Estimates, from a fitted model

# ML-estimated band-gap energy [eV]; ML-estimated characteristic Debye temperature [K]; ML-estimated formation enthalpy [eV/atom]; ML-estimated bulk modulus [GPa]
In2B3HO8, 4.5, 487, -2.24, 120
NbReO₄, 1.0, 488, -2.24, 230
Ga₅Sb₃Se₁₂ (#12), 1.6, 190, -0.54, 26
Rb₃B₆BrSe₁₀ (#160), 2.7, 180, -0.63, 20
Cd0.99Zn0.01Te, 1.5, 160, -0.51, 41
Sn₂.₆Sr₀.₄PO₄F₃, 4.2, 225, -2.35, 19
Al₂CaH₈, 4.5, 532, -0.22, 30
Pb₀.₉₇Sr₀.₀₃Se, 0.27, 167, -0.54, 52
ErTa₀.₇P₀.₃O₄, 5.0, 422, -3.50, 180
BaSe₁.₂₉Te₀.₇₁O₅, 3.9, 229, -1.74, 35
Zr₉Mn₂H₆O₂₃, 3.4, 502, -2.97, 150
Te₀.₅₆S₀.₄₄, 1.3, 161, 0.01, 17
Sr₂MgP₂ (#36), 1.9, 325, -1.18, 47
Be₂.₁₅Cd₀.₈₅Sb₂, 0.49, 269, -0.01, 59
K₂ZnGe₃Se₈, 2.3, 180, -0.71, 21
Mn0.11TePb0.89, 0.41, 165, -0.37, 40
Ba₂Ca₂As₂S, 1.3, 239, -1.59, 41
Sr₂In₆B₄S₁₇, 2.6, 241, -0.89, 37
MgSi3Ag2Se8, 2.5, 205, -0.63, 37
KTiAs₀.₉P₀.₁O₅, 3.2, 456, -2.42, 75
Tl₀.₂₅K₀.₇₅ClO₄, 5.3, 224, -0.62, 19
SnS0.97Se0.03, 1.1, 222, -0.52, 35
Co₂SbB₂O₆, 3.1, 446, -1.90, 100